# Learned estimates of DFT results for possibly hypothetical materials (not simulated directly)

[ML-r2SCAN with HSE06's shift] Ta24.7Y5.4O69.9 glass (remark: a learned potential made the glass; this method failed a lab check): estimated band gap energy by the Tauc method = 4.73 eV
[ML-r2SCAN with HSE06's shift] silicon-antimony-tellurium-selenium glass (12 at.% Si, 20 at.% Sb, 54 at.% Te and 14 at.% Se) (remark: a learned potential made the glass; this method failed a lab check): estimated band gap energy by the Tauc method = 0.93 eV
[ML-r2SCAN with HSE06's shift] amorphous Zn65Sr14Sn13Al8 oxide (remark: a learned potential made the glass; this method failed a lab check): estimated band gap energy by the Tauc method = 2.61 eV
[ML-r2SCAN with HSE06's shift] Al22.8Y14.4La2.8O60 glass (remark: a learned potential made the glass; this method failed a lab check): estimated band gap energy by the Tauc method = 5.84 eV